Output of a DFT surrogate (not first-principles results):

- HfZr₂Ta₂Ni₂P₄(201̄) in #12: ML-PBEsol E_vac − E_F 3.97 eV